Output of a DFT surrogate for real and hypothetical materials (not calculations)

- BaS (100) on Ba3V2O8 (0001): ML-r2SCAN+rVV10 (remark: this method failed a lab check) work of separation (WoS) 0.48 J m-2
- PtSe2 (0001) on SrMg2As2 (0001): ML-r2SCAN+rVV10 (remark: this method failed a lab check) work of separation (WoS) 0.56 J m-2
- ScPdSb (110) on Te (10-10): ML-r2SCAN+rVV10 (remark: this method failed a lab check) work of separation (WoS) 1.23 J m-2
- AlPO4 (10-10) on Sr3P4 (010): ML-r2SCAN+rVV10 (remark: this method failed a lab check) work of separation (WoS) 1.00 J m-2
- Au (111) on LaTe (100): ML-r2SCAN+rVV10 (remark: this method failed a lab check) work of separation (WoS) 1.82 J m-2
- triclinic HfZrO4 (001) [baddeleyite (001)] on TbVO4 (110): ML-r2SCAN+rVV10 (remark: this method failed a lab check) work of separation (WoS) 1.89 J m-2
- Li (111) on Cr3C (010): ML-r2SCAN+rVV10 (remark: this method failed a lab check) work of separation (WoS) 2.68 J m-2
- Cr2AlC (0001) on YNi2 (111): ML-r2SCAN+rVV10 (remark: this method failed a lab check) work of separation (WoS) 3.87 J m-2
- NbP (103) on TeO2 (100): ML-r2SCAN+rVV10 (remark: this method failed a lab check) work of separation (WoS) 0.85 J m-2
- AlInN2 (010) [wurtzite (10-10)] on YbIn (110): ML-r2SCAN+rVV10 (remark: this method failed a lab check) work of separation (WoS) 2.31 J m-2
- Fddd RuGa2(010) on Fm-3m NiO(100): ML-r2SCAN+rVV10 (remark: this method failed a lab check) work of separation (WoS) 1.56 J m-2
- Ag (111) on GaP (110): ML-r2SCAN+rVV10 (remark: this method failed a lab check) work of separation (WoS) 1.19 J m-2
- SrAg5 (10-10) on HfS2 (0001): ML-r2SCAN+rVV10 (remark: this method failed a lab check) work of separation (WoS) 1.06 J m-2
- CaF2 (110) on Nd2O3 (0001), lattice match 4: ML-r2SCAN+rVV10 (remark: this method failed a lab check) work of separation (WoS) 1.02 J m-2
- NbC (100) on BiCuS2 (001): ML-r2SCAN+rVV10 (remark: this method failed a lab check) work of separation (WoS) 0.92 J m-2
- Ir (110) on ScAlN2 (100) [wurtzite (11-20)]: ML-r2SCAN+rVV10 (remark: this method failed a lab check) work of separation (WoS) 3.12 J m-2
- W2C (101) on AgInTe2 (110): ML-r2SCAN+rVV10 (remark: this method failed a lab check) work of separation (WoS) 2.18 J m-2
- ZnSiN2 (100) on Cr2AlC (10-10): ML-r2SCAN+rVV10 (remark: this method failed a lab check) work of separation (WoS) 1.81 J m-2
- In (101) on Os (0001): ML-r2SCAN+rVV10 (remark: this method failed a lab check) work of separation (WoS) 2.96 J m-2
- P21/m HfSe3(001) on Fd-3m Si(100), fit 3: ML-r2SCAN+rVV10 (remark: this method failed a lab check) work of separation (WoS) 0.93 J m-2
- Ge (110) on MgAl2O4 (111): ML-r2SCAN+rVV10 (remark: this method failed a lab check) work of separation (WoS) 1.84 J m-2
- P63/mmc AuSn(10-11) on P63/mcm Sc5Ge3(10-10): ML-r2SCAN+rVV10 (remark: this method failed a lab check) work of separation (WoS) 2.77 J m-2
- LaRh2 (100) on LiTl (111): ML-r2SCAN+rVV10 (remark: this method failed a lab check) work of separation (WoS) 2.31 J m-2
- MgCl2 (0001) on SrTiO3 (100): ML-r2SCAN+rVV10 (remark: this method failed a lab check) work of separation (WoS) 0.30 J m-2
- YGe3 (010) on CdSnP2 (100): ML-r2SCAN+rVV10 (remark: this method failed a lab check) work of separation (WoS) 1.81 J m-2
- P-3m1 Sb2Te(0001) on C2/c Lu2SiO5(20-1): ML-r2SCAN+rVV10 (remark: this method failed a lab check) work of separation (WoS) 0.40 J m-2
- SrF2 (111) on SnSe (010) (Cmcm): ML-r2SCAN+rVV10 (remark: this method failed a lab check) work of separation (WoS) 0.29 J m-2
- Fm-3m LuN(100) on Fm-3m Rb2O(110), fit 4: ML-r2SCAN+rVV10 (remark: this method failed a lab check) work of separation (WoS) 0.87 J m-2
- MgF2 (100) on Ba2ZrS4 (001): ML-r2SCAN+rVV10 (remark: this method failed a lab check) work of separation (WoS) 0.56 J m-2
- ScAs (100) on TiRe (111): ML-r2SCAN+rVV10 (remark: this method failed a lab check) work of separation (WoS) 3.16 J m-2
- PtGe2 (110) on ferroelectric orthorhombic ZrO2 (100): ML-r2SCAN+rVV10 (remark: this method failed a lab check) work of separation (WoS) 0.73 J m-2
- ZrS2 (0001) on HfTe2 (0001), lattice match 2: ML-r2SCAN+rVV10 (remark: this method failed a lab check) work of separation (WoS) 0.27 J m-2